ZrVAu [P-1, no. 2] | ML-DFT (r2SCAN) | C11: 190 GPa
ZnGaPdPt6 [Pnma, no. 62] | ML-DFT (r2SCAN) | C11: 306 GPa
Rh3Zn2Ga [P4/mmm, no. 123] | ML-DFT (r2SCAN) | C11: 305 GPa
Ba3ZrO5 [P-43m, no. 215] | ML-DFT (r2SCAN) | C11: 116 GPa
Ti2PdRh [P4/mmm] | ML-DFT (r2SCAN) | C11: 289 GPa
RhSCl [Pmmn, no. 59] | ML-r2SCAN+rVV10 | C11: 182 GPa
Zr3GaC [Pm-3m] | ML-DFT (r2SCAN) | C11: 294 GPa
Pa2CSe [Imma] | ML-r2SCAN+rVV10 | C11: 225 GPa